# Values estimated by a neural network for real and hypothetical materials (not calculations)

InAs1−xPx (x = 0.8125)/Hg0.5625Cd0.4375S0.4375Se0.5625 on Zn0.5Cd0.5Te(001); ML-HSE06+SOC (remark: this method failed a lab check); hole barrier from the first layer into the second: 0.3 eV
GaAs/In0.875Al0.125P on InP(001); ML-HSE06+SOC (remark: this method failed a lab check); hole barrier from the first layer into the second: 0.6 eV
In0.3125Al0.6875As/In0.6875Al0.3125As0.875P0.125 on In0.25Al0.75As(001); ML-HSE06+SOC (remark: this method failed a lab check); hole barrier from the first layer into the second: -0.2 eV
ZnxCd1−xSe (x = 0.4375)/ZnxCd1−xS (x = 0.6875) on Zn0.6875Cd0.3125S(001); ML-HSE06+SOC (remark: this method failed a lab check); hole barrier from the first layer into the second: 0.8 eV
GaAs1−xSbx (x = 0.625)/Al0.1875Ga0.8125As0.875P0.125 on AlAs(001); ML-HSE06+SOC (remark: this method failed a lab check); hole barrier from the first layer into the second: 0.9 eV
AlAs0.625P0.375/In0.5Ga0.5As0.75Sb0.25 on In0.25Ga0.75As(001); ML-HSE06+SOC (remark: this method failed a lab check); hole barrier from the first layer into the second: -1.1 eV
In0.125Al0.375Ga0.5N/In0.0625Al0.3125Ga0.625N on AlN(0001); ML-HSE06+SOC (remark: this method failed a lab check); hole barrier from the first layer into the second: 0.0 eV
InP/InAs1−xPx (x = 0.0625) on InP(001); ML-HSE06+SOC (remark: this method failed a lab check); hole barrier from the first layer into the second: -0.6 eV
AlSb/AlAs on Ge(110); ML-HSE06+SOC (remark: this method failed a lab check); hole barrier from the first layer into the second: 1.3 eV
In0.0625Ga0.9375N/ZnO on ZnO(10−10); ML-HSE06+SOC (remark: this method failed a lab check); hole barrier from the first layer into the second: 0.0 eV
Zn0.1875Cd0.125Mg0.6875Se/In0.125Al0.25Ga0.625As0.0625P0.0625Sb0.875 on ZnSe0.5Te0.5(001); ML-HSE06+SOC (remark: this method failed a lab check); hole barrier from the first layer into the second: -2.2 eV
InxGa1−xAs (x = 0.5625)/GaAs1−xSbx (x = 0.9375) on GaSb(001); ML-HSE06+SOC (remark: this method failed a lab check); hole barrier from the first layer into the second: -0.4 eV
InxAl1−xN (x = 0.0625)/In0.25Al0.5625Ga0.1875N on GaN(0001); ML-HSE06+SOC (remark: this method failed a lab check); hole barrier from the first layer into the second: -0.5 eV
In0.1875Al0.0625Ga0.75As/In0.375Al0.0625Ga0.5625P on GaAs(001); ML-HSE06+SOC (remark: this method failed a lab check); hole barrier from the first layer into the second: 0.5 eV
In0.25Al0.3125Ga0.4375As/In0.625Ga0.375As0.5P0.5 on In0.25Al0.75As(001); ML-HSE06+SOC (remark: this method failed a lab check); hole barrier from the first layer into the second: 0.0 eV
In0.25Ga0.75As/In0.1875Al0.625Ga0.1875As0.25Sb0.75 on GaSb(001); ML-HSE06+SOC (remark: this method failed a lab check); hole barrier from the first layer into the second: 0.0 eV